Estimated by a model fitted to DFT

ML-r2SCAN+rVV10 run on F-43m BAs(110) on P-4m2 InGaAs2(100) [zincblende (110)] finished: work of separation = 1.2 J m-2
ML-r2SCAN+rVV10 run on orthorhombic Cu3Sn(100) on monoclinic CoGe(100) finished: work of separation = 2.5 J m-2
ML-r2SCAN+rVV10 run on hexagonal FeSn(10-10) on cubic TiN(100) finished: work of separation = 1.2 J m-2
ML-r2SCAN+rVV10 run on hexagonal Hf(10-11) on trigonal BaMg2Sb2(0001) (remark: this method failed a lab check: work of separation) finished: work of separation = 1.7 J m-2
ML-r2SCAN+rVV10 run on cubic GaSb(110) on 2H-AgAlO2(10-10) finished: work of separation = 0.8 J m-2
ML-r2SCAN+rVV10 run on P6/mmm LaGa2(0001) on P-3m1 SrMg2Bi2(10-11) (remark: this method failed a lab check: work of separation) finished: work of separation = 1.1 J m-2
ML-r2SCAN+rVV10 run on rock-salt TbAs(100) on TaN(11-20) [P-62m] finished: work of separation = 1.4 J m-2
ML-r2SCAN+rVV10 run on Li(110) on ThO2(110) (fluorite structure) (remark: this method failed a lab check: a work of adhesion's change between two substrates) finished: work of separation = 1.1 J m-2